# Machine-learning estimates for possibly hypothetical materials (not simulated directly)

We ran ML-HSE06 on C4H2N2NiO5Te in P21 and found that its predicted band gap Eg is 3.5 eV.
When rhombohedral Bi2Te2Se(0001) covered by trigonal La2O3(0001) is calculated with ML-r2SCAN+rVV10 with HSE06 band edges, the Ev(La2O3) - Ev(Bi2Te2Se) is -1.1 eV.
We ran ML-r2SCAN+rVV10 on RhAu3Sb2 in P21/m and found that its formation enthalpy is -0.1 eV/atom.
We ran ML-r2SCAN on a HfOs electrode on amorphous SiO2 (remark: a learned potential made the glass) and found that its unrelaxed interfacial separation energy per unit area is 2.5 J m⁻².
When YCoSb2 in Pnma is calculated with ML-r2SCAN, quasi-harmonic to first order, the mean linear thermal expansion coefficient at 300 K from r2SCAN is 14 10⁻⁶/K.
We ran ML-r2SCAN+rVV10 on C16H20Cl8O8Mn in P-1 and found that its predicted band gap Eg is 2.3 eV.
When a v(Sr) (q = 0) center in BaSr2O4 in Cmcm (Sr-rich) is calculated with ML-r2SCAN+U, the formation energy is 7.5 eV.
We ran ML-r2SCAN+rVV10 on c-BN(100) on a hexagonal ZrNi3(10-10) substrate (remark: this method failed a lab check) and found that its ideal work of separation is 4.0 J m⁻².
When amorphous Si56Zr20La17Te7 oxide is calculated with ML-r2SCAN+rVV10 (remark: a learned potential made the glass), the ΔE_form is -3.1 eV/atom.
When amorphous Si61Zr34Hf5 oxide is calculated with ML-r2SCAN+rVV10 (remark: a learned potential made the glass), the ΔE_form is -3.2 eV/atom.
When K3AcBr6 in P21/c is calculated with ML-r2SCAN+rVV10, the CBM effective mass is 0.5 m_e.
We ran ML-HSE06 + spin-orbit coupling on the interface of AlSb0.9375As0.0625 with AlSb on In0.125Al0.875Sb(001) (remark: this method failed a lab check) and found that its Ec(AlSb) - Ec(AlAs0.0625Sb0.9375) is 0.0 eV.
We ran ML-r2SCAN+rVV10 with HSE06 band edges on a v(Te) center in CsCaGeTe3 in P-31m (in the growth that favours it most) (remark: further charges may be stable) and found that its formation energy with the Fermi level at midgap is 1.1 eV.
When Na2AgSiO4 in C2/c is calculated with ML-r2SCAN, the shear modulus G is 32 GPa.
When a Ge(H) center in CsAuH4 in C2/c is calculated with ML-DD-RSH-CAM (remark: further charges may be stable), the ε(0/+) − Ev is 3.4 eV.
We ran ML-r2SCAN+rVV10 with HSE06 band edges on CuZn(110) on MoO3(100) (molybdite structure) and found that its Schottky barrier height for electrons is 0.4 eV.
When TaNi3 on InP(001) is calculated with ML-r2SCAN, the interfacial energy is 0.6 J m⁻².
When HfH2 on 3C-SiC(001) is calculated with ML-r2SCAN with HSE06 band edges (remark: this method failed a lab check), the Schottky barrier height for electrons is 0.4 eV.
When a B(Pb) center in PbTe (lead monotelluride) in Fm-3m is calculated with ML-HSE06 (remark: further charges may be stable), the ε(-/0) − Ev is 0.8 eV.
When monolayer GeS on Re(0001) is calculated with ML-r2SCAN+rVV10 with HSE06 band edges (remark: this method failed a lab check), the Schottky barrier height for electrons is 1.0 eV.
We ran ML-r2SCAN+D3 on SiSeS glass (atomic ratio Si:Se:S = 14:15:71) (remark: a learned potential made the glass) and found that its energy of formation per atom is -0.2 eV/atom.
When Mn4AgZn5 in P4/mmm is calculated with ML-r2SCAN, the predicted band gap Eg is 0.0 eV.
When the RuAl(110)/Sr-terminated SrHfO3(010) (orthorhombic perovskite structure) interface is calculated with ML-r2SCAN+rVV10 with HSE06 band edges, the Schottky barrier height for electrons is 2.4 eV.
When the Mo(110)/SrMoO4(001) (scheelite structure) interface is calculated with ML-r2SCAN+rVV10 (remark: this method failed a lab check), the ideal work of separation is 1.6 J m⁻².
We ran ML-r2SCAN+rVV10 on Li2ZnGa4O8 in Pc and found that its predicted band gap Eg is 3.0 eV.
We ran ML-HSE06 on Ca2ScYGa2O8 in Pmc21 and found that its predicted band gap Eg is 5.3 eV.
When amorphous La60Co40 oxide is calculated with ML-r2SCAN with HSE06's shift (remark: a learned potential made the glass; this method failed a lab check), the predicted E_Tauc is 4.1 eV.
We ran ML-r2SCAN on YRhIrPt in Pmmm and found that its compression modulus is 201 GPa.
We ran ML-r2SCAN with HSE06 band edges on the RhAs–GaN(000-1) interface (remark: this method failed a lab check) and found that its Schottky barrier height for electrons is 1.5 eV.
When Pt2Hg(10-14) in P-3m1 is calculated with ML-r2SCAN, the electron work function is 5.0 eV.
We ran ML-r2SCAN on Al3Ga4As7 in P-1 and found that its average linear thermal expansion coefficient at 300 K is 6 10⁻⁶/K.
We ran ML-r2SCAN+rVV10 on Ba2BiAlSe5 in Cmc21 (remark: without LO-TO splitting) and found that its highest-frequency Γ mode without LO–TO splitting is 409 cm^-1.